We used a machine-learned model to estimate what the named method would give for every value below; these are not calculations or measurements. Some random noise has been added.

The ML-estimated r2SCAN prediction for the segregation energy (negative when the best interface site is more stable than a site inside the semiconductor) of the Sn-on-Si substitution sitting between the TaAl3 (relaxed from COD 4312726) film and the Si(001) surface (remark: an idealized interface) is about 0.0 eV.
If you need the interfacial dopant segregation energy for N on the Si sublattice at the interface of TiIr on Si(110) (remark: an idealized interface), ML-estimated r2SCAN gives -2.09 eV.
Property: interstitial trapping energy (energy before capture minus energy after, neutral charge states throughout); system: the Ag interstitial trapped by a vacancy whose nearest neighbours include one Mg in Ge (Fd-3m); ML-estimated HSE06 value: about 2.6 eV.
Using ML-estimated r2SCAN, we find that the segregation energy (final minus initial energy as the dopant leaves the semiconductor interior for the best interface site) for an interstitial Cu atom in the interfacial region of Hf5Si3 (Mn5Si3 type)/SiGe(110) (remark: an idealized interface) is about -1.4 eV.
ML-estimated r2SCAN predicts the segregation energy (energy change on moving the dopant from inside the semiconductor to its most stable interface site) for the Li interstitial at the interface of amorphous Al0.9Mg0.1O1.45 on SiGe(001) (remark: an idealized interface; a learned potential made the glass) to be -2.67 eV.
ML-estimated r2SCAN | B on the Si sublattice at the interface of Si(111) with an overlayer of Nb6C5 (remark: an idealized interface) | best-site segregation energy | -0.8 eV
